junction between Al0.6875Ga0.3125As0.75P0.25 and GaAs on Ge(110); ML-HSE06 with spin–orbit coupling (remark: this method failed a lab check); electron barrier from the first layer into the second -0.18 eV